# Properties predicted by machine learning for real and hypothetical materials

crystal	space group	theory	imaginary part of the dielectric constant due to interband transitions at 0.75 eV
HfGa2Ru6	C2/m	ML-r²SCAN	56
Ba7SrCa3Cu2As2	Pccm	ML-r²SCAN	26.9
calcium cobalt arsenide CaCo4As3	P4/mmm	ML-r²SCAN	35.2
intermetallic HoAu11Mg	I4/mmm	ML-r²SCAN	69
Na2MgIr4As3	P-4m2	ML-r²SCAN	28.9
copper nickel sulfide Cu2NiS4	Imma	ML-r²SCAN	36.0
intermetallic CaNi6Zn6	Immm	ML-r²SCAN	58
bismuth oxide Bi10O3	R-3m	ML-r2SCAN+rVV10	32.9
intermetallic TaIrGa2	P4/mmm	ML-r²SCAN	34.8
intermetallic Sc4CaCu	P4/mmm	ML-r²SCAN	41.4
intermetallic CaAu6Pt4	P-6m2	ML-r²SCAN	52
praseodymium nickel germanide PrNiGe	I41md	ML-r²SCAN	43.1
CaY2Cu2	P4/mbm	ML-r²SCAN	51
TaH4Ir	Fm-3m	ML-r²SCAN	31.4
intermetallic YVCo3	Pmmn	ML-r²SCAN	45.0
La8AgTe7	Fm-3m	ML-r²SCAN	23.6
Sc8C3P	R-3m	ML-r²SCAN	19.5
tungsten manganese germanide WMnGe2	P4mm	ML-r²SCAN	28.1
intermetallic Y2Ga7Co5Rh	Fm-3m	ML-r²SCAN	40.3
intermetallic Sc6IrGa2	Immm	ML-r²SCAN	42.1
Ta2ON	P4/mmm	ML-r²SCAN	32.4
intermetallic ScPdNi2	P4/mmm	ML-r²SCAN	15.4
La3SbI3	I4132	ML-r2SCAN+rVV10	16.1
intermetallic ScYRh2	Fm-3m	ML-r²SCAN	55